{"formula": "C₁₂H₁₆F₂N₂O", "sg": "P1̄", "xc": "ML-r2SCAN+rVV10", "hole mass [m_e]": 11}
{"formula": "ZnPb3(P2O7)2", "sg": "P21/c", "xc": "ML-r2SCAN+U", "hole mass [m_e]": 5}
{"formula": "Au₂Br₈Sr", "sg": "I422", "xc": "ML-r2SCAN+rVV10", "hole mass [m_e]": 2.4}
{"formula": "Br₆GaHfLi", "sg": "C2", "xc": "ML-r2SCAN+rVV10", "hole mass [m_e]": 1.0}
{"formula": "Co₃CsNa₂O₁₂Pa₃", "sg": "P3̄1m", "xc": "ML-r2SCAN+U", "hole mass [m_e]": 6}
{"formula": "La₂PdS₅", "sg": "C2", "xc": "ML-r2SCAN+rVV10", "hole mass [m_e]": 1.0}
{"formula": "Br₅Rb₂SeTa", "sg": "I4mm", "xc": "ML-r2SCAN+rVV10", "hole mass [m_e]": 1.4}
{"formula": "HfK₂MgO₄", "sg": "P222₁", "xc": "ML-r²SCAN", "hole mass [m_e]": 4}
{"formula": "CsFGeI₂", "sg": "Cm", "xc": "ML-r2SCAN+rVV10", "hole mass [m_e]": 0.20}
{"formula": "Cl₂HgI₂Tl₂", "sg": "Pbca", "xc": "ML-r2SCAN+rVV10", "hole mass [m_e]": 1.4}
{"formula": "I₆InK₅", "sg": "C2/m", "xc": "ML-r2SCAN+rVV10", "hole mass [m_e]": 6}
{"formula": "Hg₂NbO₆V", "sg": "P1", "xc": "ML-r²SCAN", "hole mass [m_e]": 1.4}
{"formula": "FeH₁₄C₂₀Br₃N₅", "sg": "P1̄", "xc": "ML-r2SCAN+rVV10", "hole mass [m_e]": 17}
{"formula": "F₃Na", "sg": "P3̄c1", "xc": "ML-r²SCAN", "hole mass [m_e]": 8}
{"formula": "RaSrMn2O6", "sg": "P63/mmc", "xc": "ML-r2SCAN+U", "hole mass [m_e]": 2.9}
{"formula": "CaMg26O27", "sg": "Fm-3m", "xc": "ML-r2SCAN+rVV10", "hole mass [m_e]": 4}
{"formula": "Al₂SrTe₄", "sg": "Cccm", "xc": "ML-r2SCAN+rVV10", "hole mass [m_e]": 0.6}
{"formula": "CaCrH6", "sg": "P-1", "xc": "ML-r2SCAN+U+rVV10", "hole mass [m_e]": 3.0}
{"formula": "Sr7La7Cu7Se5S22", "sg": "I41/a", "xc": "ML-r²SCAN", "hole mass [m_e]": 2.8}
{"formula": "LaLiSe₂SrTe", "sg": "Cmcm", "xc": "ML-r2SCAN+rVV10", "hole mass [m_e]": 0.9}
{"formula": "CdHg₃O₁₆PbSn₃Sr₄", "sg": "P1", "xc": "ML-r2SCAN, without spin-orbit coupling, averaged at 300 K, over all directions", "mean hole mass [mₑ]": 2.0}
{"formula": "Na4GeTe2Br4", "sg": "C2/c", "xc": "ML-r2SCAN+rVV10", "hole mass [m_e]": 1.5}
{"formula": "Br₆CsLuZn", "sg": "C2/m", "xc": "ML-r2SCAN+rVV10", "hole mass [m_e]": 3.2}
{"formula": "Rb2CrH5", "sg": "I4mm", "xc": "ML-r²SCAN", "hole mass [m_e]": 32}
{"formula": "AsMnNbO₅", "sg": "P1̄", "xc": "ML-r2SCAN+U", "hole mass [m_e]": 11}
{"formula": "LaO₆SSe", "sg": "P2₁/c", "xc": "ML-r2SCAN, averaged at 300 K, over all directions", "mean hole mass [mₑ]": 9}
{"formula": "yttrium(III) selenate", "sg": "R3̄c", "xc": "ML-r²SCAN", "hole mass [m_e]": 11}
{"formula": "BaCaGeTe₄", "sg": "Pnma", "xc": "ML-r2SCAN+rVV10, averaged at 300 K", "mean hole mass [mₑ]": 0.6}
{"formula": "HfO₆Sr₂V", "sg": "C2/m", "xc": "ML-r2SCAN+U", "hole mass [m_e]": 6}
{"formula": "C₂₄H₁₆O₄", "sg": "C2", "xc": "ML-r2SCAN+rVV10", "hole mass [m_e]": 5}
{"formula": "lanthanum tungsten nitride", "sg": "P2₁/m", "xc": "ML-r²SCAN", "hole mass [m_e]": 1.2}
{"formula": "Au₂BeF₁₄Zn", "sg": "I4̄", "xc": "ML-r²SCAN", "hole mass [m_e]": 12}